formula, symmetry, method, electronic dielectric constant
ZnSc2Se4 spinel, -, ML-HSE06, 7.18
orthorhombic SrCeO3 (strontium cerate), "Imma, no. 74", ML-HSE06, 4.24
monoclinic PbTe5O11, "C2/c, no. 15", ML-r2SCAN, 4.66
monoclinic CaTiGe2O7, "C2, no. 5", ML-r2SCAN, 3.92
monoclinic TlLuP2S6, "P2_1, no. 4", ML-r2SCAN, 5.62
CaUO4, C2/c, ML-r2SCAN and HSE06, 4.28
Mg6Bi4Pt3O18, P21, ML-HSE06, 4.84
SiAs2S5, P21/c, ML-r2SCAN, 5.37
trigonal Hf3MnCr2SnSb2O18, "P3m1, no. 156", ML-r2SCAN+U and HSE06, 4.33
monoclinic Ba4Sb2O9, "C2/c, no. 15", ML-HSE06, 3.53
monoclinic Co2(OH)3Cl (cobalt hydroxychloride), "C2/m, no. 12", ML-HSE06, 3.02
orthorhombic gadolinium scandium sulfide (GdScS3), "Pnma, no. 62", ML-HSE06, 6.87